Properties predicted by machine learning

Calculations on the Sr0.5Ba0.5TiO3/SrSnO3 heterojunction, pseudomorphic on PbZrO3(001) with an ML model of a dielectric-dependent hybrid + SOC (remark: this method failed a lab check) yield a conduction band discontinuity ΔEc (positive if higher in SrSnO3) of -0.1 eV.